Throughout this document, values are a machine-learned model's estimates of what the named functional would produce, not calculations or measurements. Some random noise has been added.

In the ML-r2SCAN description of the Na(110)/TiO2-ended cubic perovskite-type SrTiO3(001) stack with H at a coverage of 3/4 ML between the layers (remark: not checked against measurements), the relaxed film-substrate work of separation is about 1.36 J/m².
Estimated relaxed adhesion energy (work per area to split the interface, minimized over which surface keeps the impurity) for the Ni(111)/Bi2O3(-101) (bismite structure) interface after the addition of 1/2 ML of Al (remark: this method failed a lab check: a work of adhesion's change between two substrates) (ML-r2SCAN+rVV10): 2.1 J/m².
Note on a film of Pd(001) on baddeleyite-type HfO2(-111) with S at 0.89 monolayer coverage at the interface (remark: this method failed a lab check: a work of adhesion's change between two substrates): interfacial work of separation (both surfaces relaxed, impurity retained by the one that binds it more strongly) with ML-r2SCAN+rVV10 is 0.48 J/m2.
For a film of AgMg(110) on ilmenite-type ZnTiO3(0001) with F at 0.67 monolayer coverage at the interface (remark: this method failed a lab check: a work of adhesion's change between two substrates), the ML-r2SCAN+rVV10 film-substrate work of separation (including relaxation, with the impurity remaining on the surface where it is more stable) is 1.23 J/m².
System: the In(101)/baddeleyite-type ZrO2(111) stack with 3.4 atoms of C per square nanometre between the layers (remark: this method failed a lab check: a work of adhesion's change between two substrates); functional: ML-r2SCAN+rVV10; relaxed work of separation: 0.7 J/m2.
ML-r2SCAN+rVV10 relaxed work of adhesion for Nb(110) on PtCoO2(01-12) (delafossite structure) with 0.50 ML of S between them (remark: this method has passed no lab check, and failed one on pairs that react): 0.9 J/m2.
According to ML-r2SCAN, the work of adhesion (energy per area to part the interface into relaxed surfaces, leaving the impurity where the energy is lower) for the Ca(111)/bixbyite-type Sc2O3(110) boundary decorated with H at a dose of 1.3e15 cm^-2 (remark: not checked against measurements) equals about 1.4 J/m².
Density functional theory with ML-r2SCAN puts the film-substrate work of separation (including relaxation, with the impurity remaining on the surface where it is more stable) for the Au(001)/FeB-type TiSi(110) boundary decorated with 9.9e14 atoms/cm² of S (remark: not checked against measurements) at 0.4 J/m².
The relaxed adhesion energy (work per area to split the interface, minimized over which surface keeps the impurity) that ML-r2SCAN assigns to the Re(0001)/ζ-Fe2N-type Mo2C(111) stack with Mg at an areal density of 8.2 nm^-2 between the layers (remark: not checked against measurements) is 2.66 J/m².
As for a film of Cu(111) on rutile-type IrO2(101) with H at 12.2 atoms per nm² at the interface (remark: this method has passed no lab check, and failed one on pairs that react), the relaxed work of separation with ML-r2SCAN+rVV10 comes out at about 1.5 J/m2.
The relaxed film-substrate work of separation obtained with ML-r2SCAN for the interface between Pt(111) and fluorite-type CaF2(111) containing 12.4 atoms/nm² of N (remark: not checked against measurements) is about 0.00 J/m2.
With the ML-r2SCAN+rVV10 functional, the relaxed separation work (lower of the values for leaving the impurity on the film or on the substrate) for the Rh(001)/ZnGa2O4(001) (spinel structure) interface with N at a coverage of 0.20 ML (remark: this method failed a lab check: a work of adhesion's change between two substrates) works out to 1.1 J/m².
ML-r2SCAN | an overlayer of Ba(110) on TaN-ended Ta2N(10-11) (ε-Fe2N structure) with 7.1e14 atoms/cm² of B at the buried interface (remark: not checked against measurements) | relaxed work of separation | 1.7 J/m²
Checked the ML-r2SCAN interfacial work of separation for the V(110)/NiSi2(110) (fluorite structure) junction incorporating 6.1 Zr atoms per square nanometre (remark: not checked against measurements) and got 3.21 J/m2.
As for the Au(001)/FeSi-type CoSi(110) junction incorporating 9.8 atoms of Al per square nanometre (remark: not checked against measurements), the relaxed film-substrate work of separation with ML-r2SCAN comes out at 1.8 J/m2.
